Estimated by a model fitted to DFT

| compound | symmetry | case | functional | remark | result |
|---|---|---|---|---|---|
| sinoite (N2OSi2) | - | phosphorus–lithium defect pair (P_O–Li_i) | estimated HSE | - | binding energy (positive if they attract) (P_O(-1) + Li_i(+1) → P_O–Li_i(0)) 1.32 eV |
| alpha-Al2O3 | R-3c | La on Al's site next to P on Al's site | ML-estimated HSE | - | binding energy (positive if they attract) (between neutral defects) 0.51 eV |
| gallium nitride GaN | - | tin–beryllium defect pair (Sn_Ga–Be_i) | estimated HSE | - | binding energy (positive if they attract) (Sn_Ga(+1) + Be_i(+2) → Sn_Ga–Be_i(+3)) -1.06 eV |
| indium phosphide InP | - | beryllium–carbon defect pair (Be_In–C_P) | surrogate HSE | - | binding energy (positive if they attract) (between neutral defects) -0.19 eV |
| N4Si3 | P63/m, #176 | migration of the scandium interstitial, β-phase, charge state +1 | estimated r²SCAN | - | migration barrier 0.37 eV |
| monoclinic Ga2O3 | - | molybdenum–tin defect pair (Mo_Ga–Sn_Ga) | ML-predicted HSE | - | binding energy (positive if they attract) (Mo_Ga(+1) + Sn_Ga(+1) → Mo_Ga–Sn_Ga(+2)) -0.37 eV |
| FOY | R-3m, #166 | migration of the palladium interstitial, rhombohedral, charge state 0 | surrogate HSE | - | migration barrier 1.27 eV |
| magnesium oxide MgO | - | selenium–copper defect pair (Se_O–Cu_i) | ML-estimated HSE | shallow levels aren't counted | transition level above valence band (+3/+2) 0.51 eV |
| calcium fluoride CaF2 | Fm-3m, #225 | niobium–sodium defect pair (Nb_Ca–Na_i) | ML-estimated HSE | - | binding energy (positive if they attract) (between neutral defects) 1.63 eV |
| ferroelectric orthorhombic HfO2 | - | strontium–potassium defect pair (Sr_Hf–K_i) | estimated HSE | - | binding energy (positive if they attract) (Sr_Hf(+1) + K_i(+1) → Sr_Hf–K_i(+2)) 0.26 eV |
| zinc-blende SiGe | F-43m | C on Ge's site next to interstitial O, an ordered alloy | ML-predicted HSE | - | binding energy (positive if they attract) (Fermi level at the conduction band's bottom) 0.65 eV |
| wurtzite BeO | P63mc | Te on O's site next to interstitial K | ML-predicted HSE | shallow levels aren't counted | transition level below conduction band (+4/+3) 9.49 eV |